# Values estimated by a neural network for materials that may not exist (not calculations)

## Hf3N4Sc2 in P-3m1, no. 164
ML-r2SCAN results
imaginary part of the interband dielectric function at 1.25 eV: 19.7